amorphous Si58Hf42 oxide / ML-r2SCAN+rVV10 (remark: a learned potential made the glass) / E-modulus 82 GPa
melt-quenched amorphous Al-N (42 at.% N, balance Al, density 2.450 g/cm³) / ML-r2SCAN+rVV10 (remark: a learned potential made the glass) / E-modulus 237 GPa
a-Mo-Hf-C (8 at.% Hf and 5 at.% C, balance Mo) / ML-r2SCAN meta-GGA (remark: a learned potential made the glass; the modulus is about 15% above a fully relaxed glass's) / E-modulus 162 GPa
melt-quenched amorphous hafnium yttrium niobium oxide (Hf₀.₄₉Y₀.₃₃Nb₀.₁₈O₁.₉₂₅) / ML-r2SCAN+rVV10 (remark: a learned potential made the glass) / E-modulus 126 GPa
melt-quenched amorphous Te-Si-Se (25 at.% Si and 9 at.% Se, balance Te) / ML-r2SCAN+rVV10 (remark: a learned potential made the glass) / E-modulus 15.5 GPa
melt-quenched amorphous yttrium lanthanum zirconium oxide (Y₀.₆₄La₀.₂₃Zr₀.₁₃O₁.₅₆₅) / ML-r2SCAN+rVV10 (remark: a learned potential made the glass) / E-modulus 105 GPa
a-Mo-Ti-Co (25 at.% Ti and 15 at.% Co, balance Mo) / ML-r2SCAN meta-GGA (remark: a learned potential made the glass; the modulus is about 15% above a fully relaxed glass's) / E-modulus 136 GPa
melt-quenched amorphous aluminum lead oxide (Al₀.₆₉Pb₀.₃₁O₁.₃₄₅) / ML-r2SCAN+rVV10 (remark: a learned potential made the glass) / E-modulus 73 GPa